Estimates for ideal, clean interfaces

| crystal | functional | remark | interfacial work of separation [J/m²] |
|---|---|---|---|
| Hf(0001) in contact with B-terminated ReB2(0001) | ML-estimated r2SCAN+rVV10 | this method has passed no lab check, and failed one on pairs that react | 5.09 |
| PtGe2(101) grown on VN(100) | ML-estimated r2SCAN+rVV10 | - | 1.45 |